Rough figures, taken from calculations and perturbed at random.

For crystalline Ta3TiC4 deposited on a-HfO2, interfacial oxygen 4.5 nm⁻² (remark: a learned potential made the glass), the unrelaxed work of separation at the approximate DFT-r2SCAN level of theory is 4.7 J m-2.
The entry for Se for Si in the film (site 13, with 6 Ti and 1 Si as neighbours) at a contact of amorphous Ti0.50Si0.50 on Si, sample 8 records the approximate r2SCAN (VASP, relaxed) bulk-to-site segregation energy as -2.18 eV.
We consider the Ba–Ba complex (BaHf–BaHf) in monoclinic HfO2 (No. 14) (remark: the host may rearrange around Ba_Hf(0)), for which the approximate DFT-HSE06 binding energy of the complex (neutral pair from neutral constituents, positive = bound) is about 1.99 eV.
In approximate HSE06 + spin-orbit coupling, the electron barrier height shift associated with Sb in a void of the film (site 3, with 4 Ti, 3 Ge and 3 Si as neighbours) at a contact of amorphous Ti0.50(Si,Ge)0.50 on Si0.5Ge0.5, sample 17 is about 0.1 eV.
The value we adopt for the approximate r2SCAN+rVV10 work of separation of Al3Sc(111) on TiSi(110) (FeB structure) is about 2.20 J m-2.
Estimated (0/+1) charge transition level below the CBM for the Ga–S complex (GaAl–SN) in wurtzite AlN (No. 186) (approximate DFT-HSE06): -0.1 eV.
The predicted (+1/+2) charge transition level above the VBM for N incorporated on the O sublattice (NO) in orthorhombic HfO2 (No. 29), using approximate DFT-r2SCAN, is 0.74 eV.
For a system consisting of the Zr–vacancy complex (ZrHf–VHf) in monoclinic HfO2 (remark: the host may rearrange around Zr_Hf–v_Hf(0); the host may rearrange around v_Hf(0)), the approximate DFT-HSE06 binding energy of the complex (neutral pair from neutral constituents, positive = bound) is -0.2 eV.
Within approximate r2SCAN+rVV10 with HSE06 band edges, the VBO (SnS2 relative to BiOBr) for 1L-BiOBr/1L-SnS2 (remark: this method failed a lab check: barrier for holes) comes to 0.07 eV.
Here the CBO (Zn0.1875Mg0.8125S relative to ZnSe) for ZnSe/Zn0.1875Mg0.8125S on GaAs(001) is given by approximate HSE06 + spin-orbit coupling as about 0.39 eV.
Q: What is the approximate DFT-HSE06 segregation energy from bulk Si0.75Ge0.25 for Li_i at the Si0.75Ge0.25/Si(001) heterointerface (1.69×10¹⁴ per cm²) (remark: the alloy is an ordered stand-in)? A: about 0.02 eV.
With exchange and correlation described by approximate DFT-r2SCAN, the segregation energy normalized by the number of defects for a Σ3(111) grain boundary in W with substitutional P at the tight site (2-fold supercell) is about -2.59 eV.
Approximate DFT-HSE06 puts the metastable (-3/-2) charge transition level above the VBM for the S–vacancy complex (SO–VGa) in β-Ga2O3 (remark: S_O–v_Ga can rearrange into a lower defect) at about 3.15 eV.
For Nb3Sn(111) deposited on Sb2Te3(0001) (remark: this method failed a lab check: work of separation), approximate r2SCAN+rVV10 gives the work of separation as about 2.62 J m-2.
We consider the Ag–vacancy complex (AgZn–VZn) in zincblende ZnS (No. 216) (remark: Ag_Zn–v_Zn(+1) can rearrange into a lower defect; the host may rearrange around Ag_Zn–v_Zn(+1); the host may rearrange around Ag_Zn–v_Zn(0); Ag_Zn–v_Zn can rearrange into a lower defect), for which the approximate DFT-HSE06 (0/+1) charge transition level below the CBM is about 3.6 eV.
[approximate r2SCAN+rVV10 with HSE06 band edges] The electron barrier height for cubic TaN(100) on a Ba3V2O8(01-12) substrate (remark: this method failed a lab check: a barrier's change between two metals on one substrate) is 1.1 eV.
With the approximate DFT-HSE06 functional, the segregation energy from bulk In0.5Ga0.5P for Zn substituting for Al, Ga or In at the In0.5Al0.5P/In0.5Ga0.5P(001) interface (1.55×10¹⁴ per cm²) works out to about -0.01 eV.
System: the P–O complex (P(C)–O(i)) in 4H-SiC (remark: P_C–O_i(+1) is lower with its parts further apart); functional: approximate DFT-HSE06; (-1/+1) charge transition level above the VBM: about 1.63 eV.
